These calculated values have been blurred a little, so none is exact.

For the complex formed by carbon incorporated on the nitrogen sublattice and beryllium incorporated on the aluminum sublattice in wurtzite aluminum nitride, the pairing energy for Fermi energy at mid-gap (> 0 is attractive) expected from approximate HSE06 is -0.26 eV.
As for In on Ga's site next to Li on Ga's site in wurtzite GaN (P63mc), the pairing energy for (In_Ga-Li_Ga)^× from In_Ga^× + Li_Ga^× (> 0 is attractive) with approximate r²SCAN comes out at about -0.25 eV.
Applied to the complex formed by chlorine incorporated on the selenium sublattice and aluminum incorporated on the zinc sublattice in cubic zinc selenide, approximate HSE06 gives the pairing energy for Fermi energy at the valence band edge (> 0 is attractive) as about -0.5 eV.
Using approximate HSE06, we find that the pairing energy for Fermi energy at mid-gap (> 0 is attractive) for the complex formed by hydrogen at an interstitial site and zinc incorporated on the gallium sublattice in wurtzite gallium nitride (No. 186) is 1.2 eV.
In this work, the pairing energy for (Y_Ge-V_O)^• from Y_Ge′ + V_O^•• (> 0 is attractive) for Y on Ge's site next to a vacancy of O in alpha-quartz GeO2 (P3121) (remark: Y_Ge can rearrange into a lower defect) at the approximate r²SCAN level is about 3.03 eV.
The pairing energy for (Cl_O-Sn_Zn)^••• from Cl_O^• + Sn_Zn^•• (> 0 is attractive) that approximate r²SCAN assigns to Cl on O's site next to Sn on Zn's site in wurtzite ZnO (P63mc) is -0.8 eV.
Within the approximate r²SCAN approximation, the pairing energy for (Ge_Zr-Ta_Zr)′′ from Ge_Zr′′ + Ta_Zr^× (> 0 is attractive) for the complex formed by tantalum incorporated on the zirconium sublattice and germanium incorporated on the zirconium sublattice in monoclinic zirconia (remark: some electrons of Ge_Zr–Ta_Zr(-2) may be the host's own) takes the value about 0.4 eV.
[approximate HSE06] The pairing energy for Fermi energy at mid-gap (> 0 is attractive) for the complex formed by silicon incorporated on the arsenic sublattice and silicon incorporated on the arsenic sublattice in cubic boron arsenide is about -0.63 eV.
The predicted pairing energy for Fermi energy at mid-gap (> 0 is attractive) for the complex formed by magnesium incorporated on the silicon sublattice and carbon incorporated on the silicon sublattice in β-silicon nitride, using approximate HSE06, is about 0.7 eV.
Going by approximate HSE06, the pairing energy for Fermi energy at the conduction band edge (> 0 is attractive) for the complex formed by zirconium incorporated on the indium sublattice and gallium incorporated on the indium sublattice in bixbyite indium oxide (No. 206) should be about -0.11 eV.
Our approximate r²SCAN estimate of the pairing energy for (Mg_Al-Zr_Al)′ from Mg_Al′ + Zr_Al^× (> 0 is attractive) for the complex formed by zirconium incorporated on the aluminum sublattice and magnesium incorporated on the aluminum sublattice in wurtzite aluminum nitride is about 0.06 eV.
